Q: What does ML-r2SCAN meta-GGA give for cesium tungstate (C2)?
A: The estimated direct band gap is 5.27 eV.

Task: estimate the ML-r2SCAN meta-GGA result for Ba4CaSn5O15 (P4/mmm).
Answer: minimum lattice thermal conductivity 1.38 W m⁻¹ K⁻¹

Task: estimate the ML-r2SCAN meta-GGA result for Ti₂TaW (Imma).
Answer: product of bulk resistivity and mean free path (ρ_0λ) along the optimal axis 6.20 ×10⁻¹⁶ Ω m²

Q: What does ML-r2SCAN meta-GGA give for Li2PbGeO4 (I-42m)?
A: The highest infrared-active longitudinal optical mode frequency is 774 cm^-1.

Task: estimate the ML-r2SCAN meta-GGA result for Cu₇Ag (R3̄m).
Answer: shear sound velocity 2.24 km s⁻¹

Task: estimate the ML-r2SCAN meta-GGA result for WNi₄Ga (C2/m).
Answer: worst-axis ρ_0λ 18.3 ×10⁻¹⁶ Ω m²

Q: What does ML-r2SCAN meta-GGA give for Sc2SiMoO8 (I-4)?
A: The magnitude of d_h is 0.09 pC/N.

Q: What does ML-HSE06 hybrid DFT give for BaScF₅ (P2₁/c)?
A: The real part of the refractive index is 1.542.